A fitted model's guesses for real and hypothetical materials (not simulated directly):

We ran ML-DFT-r2SCAN on WCoMg6 in Fd-3m and found that its spin polarization of the current is 20 %.